Source of all values: a machine-learned model estimating the named method's output, not calculations or measurements. Some random noise has been added.

Entry for the As-on-Si substitution at the Si(111) face beneath a layer of Y3Ge5 (remark: an idealized interface): estimated r2SCAN interface segregation energy = -0.5 eV.
Method: estimated r2SCAN; property: segregation energy per atom (most stable interface position minus a position inside the semiconductor); structure: Te occupying one Si site at an interface site in the V3Si/SiGe(001) stack (remark: an idealized interface); value: -1.8 eV.
Property: solute segregation energy (energy with the dopant at its preferred interface site less that with it in the semiconductor); system: a single As atom replacing Si at an interface site in the Ni3Ge/SiGe(001) stack (remark: an idealized interface); estimated r2SCAN value: -0.6 eV.
The estimated r2SCAN number for the segregation energy (minimum dopant energy over interface sites minus its energy within the semiconductor) of an interstitial Cu atom where amorphous Al2O3 meets Si(001) (remark: an idealized interface; a learned potential made the glass) is -0.67 eV.
Using estimated r2SCAN, we find that the dopant segregation energy for an interstitial Mo atom at the Si(111) face beneath a layer of TiB2 (remark: an idealized interface) is -2.1 eV.
The energy of segregation (dopant at the optimal interface site minus dopant in the semiconductor) that estimated r2SCAN assigns to the Er (hcp)/Si(001) interface with one Co atom in an interstitial position (remark: an idealized interface) is -2.8 eV.
For the segregation energy per dopant atom for the Zr3Si2/Ge(111) heterointerface hosting a substitutional N atom (remark: an idealized interface), the estimated r2SCAN value is -4.02 eV.
Estimated segregation energy (negative when the best interface site is more stable than a site inside the semiconductor) for an interface between TaGe2 and Ge(110) containing the Zn_i defect (remark: an idealized interface) (estimated r2SCAN): -2.3 eV.
Applied to amorphous Ta0.7La0.3O2.2 on Si(001) with an extra Sc atom between lattice sites at the interface (remark: an idealized interface; a learned potential made the glass), estimated r2SCAN gives the interface segregation energy as -4.3 eV.
